Output of a DFT surrogate (not simulated directly).

[ML-HSE] winstanleyite (titanium tellurite) (remark: without LO-TO splitting): highest zone-center phonon frequency = 884 cm-1
[ML-r²SCAN] GeAsP (space group C2, monoclinic) (remark: without LO-TO splitting): highest zone-center phonon frequency = 385 cm-1
[ML-r²SCAN+U] MnNb2O6 (manganese niobate) (space group P42/mnm, tetragonal) (remark: without LO-TO splitting): highest zone-center phonon frequency = 832 cm-1
[ML-r²SCAN] CaO2 (calcium peroxide) (space group C2/c, monoclinic) (remark: without LO-TO splitting): highest zone-center phonon frequency = 878 cm-1
[ML-r²SCAN] LuCO2 (space group P21/c, monoclinic) (remark: without LO-TO splitting): highest zone-center phonon frequency = 1654 cm-1
[ML-r²SCAN+U] Pb2CrTaO6 (space group Fm-3m, cubic) (remark: without LO-TO splitting): highest zone-center phonon frequency = 821 cm-1
[ML-r²SCANh] Ba2Ti6O11N2 (space group Cm, monoclinic) (remark: without LO-TO splitting): highest zone-center phonon frequency = 903 cm-1
[ML-r²SCANh] Tb4Nd2Be3Zn6O19 (space group P21/c, monoclinic) (remark: without LO-TO splitting): highest zone-center phonon frequency = 864 cm-1